Machine-learning estimates, not calculations

estimated r2SCAN+rVV10 run on K₂S(110)/TiO₂(112) [I4₁/amd] interface finished: work of separation W_sep = 0.46 J m-2
estimated r2SCAN+rVV10 run on Pm-3m TmIn3(100) on P63/mmc AuSn(0001) finished: work of separation W_sep = 2.26 J m-2
estimated r2SCAN+rVV10 run on Pmmn Cu3Ge(001) on Pm-3m Mg3NF3(100) (remark: this method failed a lab check: work of separation) finished: work of separation W_sep = 1.18 J m-2
estimated r2SCAN+rVV10 run on CuInSe₂(110)/YPtSb(110) interface finished: work of separation W_sep = 1.24 J m-2
estimated r2SCAN+rVV10 run on AgCoO₂(0001)/AlGa₃N₄(010) [wurtzite (11-20)] interface finished: work of separation W_sep = 1.98 J m-2
estimated r2SCAN+rVV10 run on Tb(0001)/Ti₃B₄(001) interface finished: work of separation W_sep = 2.77 J m-2
estimated r2SCAN+rVV10 run on Pnma TiB(210) on P4/mbm Nb3B2(100) finished: work of separation W_sep = 4.52 J m-2
estimated r2SCAN+rVV10 run on I4/m Nb5Se4(110) on I23 Bi12SiO20(110) (remark: this method failed a lab check: work of separation) finished: work of separation W_sep = 1.03 J m-2
estimated r2SCAN+rVV10 run on LiPd(10-11)/LuPd(111) interface finished: work of separation W_sep = 2.5 J m-2
estimated r2SCAN+rVV10 run on CaSb₂O₆(10-12)/CaGeN₂(110) interface finished: work of separation W_sep = 1.77 J m-2
estimated r2SCAN+rVV10 run on P213 PdGa(111) on I41/amd YPO4(100) (remark: this method failed a lab check: work of separation) finished: work of separation W_sep = 0.68 J m-2
estimated r2SCAN+rVV10 run on HfGe₂(010)/NbSb₂(20-1) interface finished: work of separation W_sep = 2.01 J m-2
estimated r2SCAN+rVV10 run on cubic TaN(100)/Pr₂O₂Te(101) interface (remark: this method failed a lab check: work of separation) finished: work of separation W_sep = 1.02 J m-2
estimated r2SCAN+rVV10 run on BeS(110)/CuBS₂(101) interface finished: work of separation W_sep = 0.59 J m-2
estimated r2SCAN+rVV10 run on HfO₂(010) [Pbca]/BaBr₂(100) interface finished: work of separation W_sep = 1.24 J m-2
estimated r2SCAN+rVV10 run on Bi₂GeO₅(110)/monoclinic Al₂O₃(100) interface finished: work of separation W_sep = 1.11 J m-2
estimated r2SCAN+rVV10 run on I4/mmm In(110) on R-3m PtTe(0001) finished: work of separation W_sep = 0.75 J m-2
estimated r2SCAN+rVV10 run on Au(111)/BaCO₃(100) interface (remark: this method failed a lab check: work of separation) finished: work of separation W_sep = 0.57 J m-2
estimated r2SCAN+rVV10 run on Th(100)/Zr₂Se(010) interface finished: work of separation W_sep = 2.36 J m-2
estimated r2SCAN+rVV10 run on PaAs₂(001)/Ti₃AlC(100) interface finished: work of separation W_sep = 3.98 J m-2
estimated r2SCAN+rVV10 run on Nb₃Sn(100)/HfO₂(010) [Pbca] interface (remark: this method failed a lab check: work of separation) finished: work of separation W_sep = 2.24 J m-2
estimated r2SCAN+rVV10 run on PrOI(001)/Cu₂ZnGeSe₄(001) interface finished: work of separation W_sep = 0.34 J m-2
estimated r2SCAN+rVV10 run on MgTiO₃(01-12)/Na₂O(110) interface finished: work of separation W_sep = 1.23 J m-2
estimated r2SCAN+rVV10 run on Pm-3m TmAu(110) on P63/mmc Sm(0001) finished: work of separation W_sep = 2.25 J m-2